A fitted model's guesses for materials that may not exist.

monoclinic H4Si3O4(10-2) (space group P2_1, No. 4) by ML-r2SCAN+rVV10 → ionization potential 7.37 eV
CrNi2 (space group R-3m), (10-14) surface by ML-r2SCAN → adsorption energy of CO by r2SCAN -2.25 eV
Ge/Si0.5Ge0.5 on Si0.875Sn0.125(001) by ML-HSE06 + SOC (remark: this method failed a lab check) → electron barrier from the first layer into the second -0.25 eV
monoclinic Ta3NbAl2Co4Ge2 (space group C2/m, No. 12) by ML-r2SCAN → formation energy -0.37 eV per atom